Estimated by a model fitted to DFT

formula, symmetry, system, functional, remark, result
Si-I, -, complex formed by a vanadium interstitial and a vanadium interstitial, ML-estimated HSE06, shallow levels aren't counted, transition level below conduction band (+2/+1) 0.72 eV
A-type La₂O₃, -, complex formed by a beryllium-for-lanthanum substitution and a tin-for-lanthanum substitution, ML-estimated HSE06, shallow levels aren't counted, transition level below conduction band (-2/-4) 0.4 eV
wurtzite GaN, P63mc, Hf on Ga's site next to O on N's site, surrogate HSE06, shallow levels aren't counted, transition level below conduction band (+2/0) 0.14 eV
monoclinic HfO₂, P2₁/c, complex formed by a nitrogen-for-oxygen substitution and a nickel interstitial, ML-HSE06, shallow levels aren't counted, transition level below conduction band (+5/+4) 4.79 eV
α-Al₂O₃, -, complex formed by a lutetium-for-aluminum substitution and a silicon-for-oxygen substitution, surrogate HSE06, shallow levels aren't counted, transition level below conduction band (+2/+1) 4.93 eV
α-quartz SiO2, P3221, As on Si's site next to interstitial Na, ML-HSE06, shallow levels aren't counted, transition level below conduction band (+2/+1) 4.92 eV
w-AlN, -, complex formed by a strontium-for-aluminum substitution and a hydrogen interstitial, ML-predicted HSE06, shallow levels aren't counted, transition level below conduction band (+2/+1) 5.37 eV
3C-SiC, -, complex formed by an aluminum-for-carbon substitution and a hydrogen interstitial, surrogate HSE06, shallow levels aren't counted, transition level below conduction band (+2/+1) 1.82 eV
BN, F4̄3m, complex formed by a carbon-for-nitrogen substitution and a sodium-for-boron substitution, ML-HSE06, shallow levels aren't counted, transition level below conduction band (+3/+2) 5.54 eV
beta-Ga2O3, C2/m, "Re on Ga's site next to interstitial vanadium (V, which isn't a vacancy)", estimated HSE06, shallow levels aren't counted, transition level below conduction band (+3/+2) 1.63 eV
beta-Si₃N₄, P6₃/m, complex formed by a silver-for-silicon substitution and a gallium-for-silicon substitution, surrogate HSE06, shallow levels aren't counted, transition level below conduction band (+1/0) 5.75 eV